Compound	Space group	Method	ν
Mg5AlZnTe12	Cm, No. 8	ML-r²SCAN	0.336
Sr3PbO	Pm-3m	ML-r²SCAN+rVV10	0.176
Y3In5S12	Ia-3d, No. 230	ML-r²SCAN+rVV10	0.339
Ag2ZnI4	P21	ML-r²SCAN+rVV10	0.344
Ce(HSbO3)2	P-3m1	ML-r²SCAN+rVV10	0.284
Tb4Ho8Tl3Te3Se6	Cmmm, No. 65	ML-r²SCAN+rVV10	0.264
PrTiGe	I4/mmm	ML-r²SCAN	0.238
HoPdTl	P6_3/mmc, No. 194	ML-r²SCAN	0.360
BaMo(AsO4)2	C2/m, No. 12	ML-r²SCAN	0.260
Sr3Zn2Sb2As2	C2/m	ML-r²SCAN+rVV10	0.239
TaNbIr2	P4/mmm, No. 123	ML-r²SCAN	0.321
TbMn4Al8	I4/mmm	ML-r²SCAN	0.162
ZrTa3Ga2Ni9Pd	Cm	ML-r²SCAN	0.332
Sr2Bi2S5	P21/m	ML-r²SCAN	0.279
Ca2Rh4GeSb3	P2_12_12_1, No. 19	ML-r²SCAN	0.351
S8Rh	I4/mmm, No. 139	ML-r²SCAN	0.291